A fitted model's guesses (not simulated directly)

crystal  symmetry  case  functional  remark  result
junction between KNbO3 and PbHfO3 on a (001) SrZr0.5Sn0.5O3 substrate  -  -  an ML model of a dielectric-dependent hybrid + SOC  this method failed a lab check  VBO (first layer relative to the second layer) -0.53 eV
junction between SrGeO3 and KNb0.25Ta0.75O3 on a (001) GdScO3 substrate  -  -  an ML model of a dielectric-dependent hybrid + SOC  this method failed a lab check  CBO (second layer relative to the first layer) 0.98 eV
Mn2AuC  P6_3/mmc, #194  -  ML-DFT-PBEsol  -  modulus of elasticity in shear 80 GPa
non-crystalline scandium strontium silicon oxide (Sc0.6Sr0.23Si0.17O1.47)  -  -  an ML model of a learned potential  -  ρ 3.79 g/cm³
BaUO2(AsO4)F  P2_1/c, #14  -  ML-DFT (r2SCAN)  -  bulk modulus 53 GPa
junction between Ga0.6875In0.3125Sb and Al0.0625In0.9375P on a (001) Zn0.5625Cd0.4375Se substrate  -  -  ML-HSE06 + SOC  this method failed a lab check  CBO (second layer relative to the first layer) -0.25 eV
BaSiO3(001) covered by ZrTe2(0001)  -  -  ML-r2SCAN+rVV10  this method failed a lab check  work of separation W_sep 0.29 J/m^2
KGa12C8Bi8  P6_3/mmc, #194  (20-21) face  ML-DFT (r2SCAN)  -  γ_surf 0.56 J/m^2